These calculated values have been blurred a little, so none is exact

At the approximate HSE06 level, Sr occupying one Hf site next to Sc on the Hf sublattice in monoclinic HfO2 (remark: the host may rearrange around Sc_Hf–Sr_Hf(0); the host may rearrange around Sc_Hf–Sr_Hf(-1)) shows a 0/-1 ionization level above the VBM of 0.78 eV.
According to approximate HSE06, a complex of B on the N site and C at a N site in bulk hexagonal BN has a -1/-2 thermodynamic level (from VBM) of 4.37 eV.
At the approximate HSE06 level, the F_O-Ge_Al complex in alpha-Al2O3 (space group R-3c) shows a binding energy (positive if they attract) (between neutral defects) of 3.76 eV.
According to approximate HSE06, Fe on Ga's site next to interstitial Li in wurtzite GaN (space group P63mc) has a binding energy at E_F = the valence band's top of 0.41 eV.
At the approximate HSE06 level, the +3 state of interstitial Sb atoms in LaAlO3 (space group R-3c) (rhombohedral) shows a migration barrier (in all three dimensions) of 1.34 eV.
At the approximate HSE06 level, the F_O-V_O pair carrying total charge +1 in ZrO2 (monoclinic) shows a migration barrier (within the (1 0 0) plane) of 2.58 eV.
At the approximate r2SCAN level, the -2 state of Ca_Cd with a neighbouring V_Cd in CdTe (zinc-blende) shows a rate-limiting migration barrier (in all three dimensions) of 1.26 eV.
According to approximate HSE06, an Al atom occupying a Ga site paired with N substituting for O in β-Ga2O3 (remark: Al_Ga–N_O(+4) has rearranged away from the named sites; Al_Ga–N_O(+3) has rearranged away from the named sites; the host may rearrange around Al_Ga–N_O(+4)) has a (+4/+3) level measured from the valence band maximum of 0.95 eV.